A fitted model's guesses for real and hypothetical materials.

Bi$_{2}$MgHfO$_{6}$ (R3) / ML-r2SCAN (remark: without LO-TO splitting) / highest zone-center phonon 679 cm-1
amorphous boron hafnium gallium oxide (B$_{0.65}$Hf$_{0.22}$Ga$_{0.13}$O$_{1.61}$) / ML-r2SCAN (remark: a learned potential made the glass) / static dielectric constant 7.26